The numbers that follow are not calculations or measurements: all are machine-learned estimates of what the specified method would give. Some random noise has been added.

For the interface between Mg(0001) and TiC(001) (rock salt structure) containing a sheet density of 5.8e14 Ti atoms per cm² (remark: not checked against measurements), estimated r2SCAN gives the relaxed interfacial work of separation as 1.9 J/m2.
In estimated r2SCAN, the work of adhesion (energy per area to part the interface into relaxed surfaces, leaving the impurity where the energy is lower) associated with the Pt(111)/andalusite-type Al2SiO5(001) boundary decorated with S impurities at 4.1e14 cm⁻² (remark: not checked against measurements) is 0.33 J/m2.
With estimated r2SCAN+rVV10, the film-substrate work of separation (including relaxation, with the impurity remaining on the surface where it is more stable) for CuAu(101) on tugarinovite-type MoO2(-101) with N at 0.44 monolayer coverage where the two meet (remark: this method has passed no lab check, and failed one on pairs that react) is 0.9 J/m2.
Note on a layer of Ru(0001) on a substrate of tetragonal zirconia-type HfO2(001) with 1.3e15 atoms/cm² of H sandwiched between them (remark: this method failed a lab check: a work of adhesion's change between two substrates): work of separation with estimated r2SCAN+rVV10 is 0.5 J/m².
The estimated r2SCAN+rVV10 number for the relaxed work of separation (cost per unit area of detaching the film, with the impurity on the more favourable face) of the Co(0001)/Pt-ended PtCoO2(0001) (delafossite structure) junction incorporating B at 0.44 monolayer coverage (remark: this method has passed no lab check, and failed one on pairs that react) is about 5.6 J/m².
The table lists the estimated r2SCAN+rVV10 relaxed separation energy per unit area for the interface between Nb(110) and YF3(010) (β-YF3 structure) containing a sheet density of 3.6e14 S atoms per cm² (remark: this method failed a lab check: a work of adhesion's change between two substrates) as 0.60 J/m².
